Surrogate-model predictions

formula, symmetry, system, functional, result
HfO2, Pca2_1, La_Hf-P_Hf complex, surrogate HSE06 hybrid DFT, binding energy (positive if they attract) (La_Hf(-1) + P_Hf(+1) → La_Hf–P_Hf(0)) 0.76 eV
3C-SiC, -, "migration of the ruthenium interstitial, q=+4", surrogate r2SCAN meta-GGA, migration barrier 3.37 eV